Estimated by a model fitted to DFT

Compound & Symmetry & System & Theory & Remark & Result \\
\hline
tungstenite (WS2) & P63/mmc & Se on S's site next to a vacancy of W & ML-predicted HSE06 & shallow levels aren't counted & -1/-2 charge-state transition energy above the VBM 0.8 eV \\
diamond-cubic germanium & - & complex formed by a vanadium substitutional and interstitial Co & ML-predicted hybrid DFT (HSE06) & shallow levels aren't counted & (+2/0) defect level above the top of the valence band 0.06 eV \\